crystal, symmetry, method, remark, estimated electronic band gap [eV]
Ag2TcBr6, R-3, ML-HSE06, -, 2.1
SbP3N6, No. 215, ML-HSE06, -, 4.1
VCr2ScO6, No. 25, ML-HSE06, -, 2.9
RhCaRa2O6, No. 123, ML-HSE06, -, 0.7
LaHf2Nb3Cd2O15, P-3, ML-HSE06, -, 4.7
Yb2MnRbP2, No. 99, ML-HSE06, -, 0.9
SnAlInO5, No. 8, ML-HSE06, -, 3.7
Ca8Rb2TeAs5Cl7, No. 225, ML-HSE06, -, 1.6
TaLuGdBa4SbO12, No. 80, an ML model of an optimally tuned hybrid with spin-orbit coupling, -, 5.8
C8H8DyNO9, No. 2, ML-HSE06, 4f levels left out, 4.2
Ga2CaN2, No. 166, ML-G0W0 with spin-orbit coupling, -, 2.3
C4H8LiN4P8, I-4m2, ML-HSE06, -, 2.7
InScP2O8, No. 12, ML-HSE06, -, 5.4
MnGeBr4, No. 12, ML-HSE06, -, 3.3
HfAcAgSe2S2, No. 91, ML-HSE06, -, 1.8
NpNaRb2O4, No. 10, ML-HSE06, -, 3.2
AlPt2Hf2Sb, No. 122, ML-DD-r2SCANH with spin-orbit coupling, -, 1.2
K2RbH3F6, P21, ML-HSE06, -, 9.2
GeB2O4, No. 33, ML-HSE06, -, 5.0
CdTeCl, Pca21, ML-HSE06, -, 1.8
Th2PdNaS4, No. 63, ML-HSE06, -, 0.1
C8H12BrNO3, P1, ML-HSE06, -, 4.8
Pd2BiCl8, No. 12, ML-HSE06, -, 0.0
Ti2Ga, P-62m, ML-HSE06, -, 0.0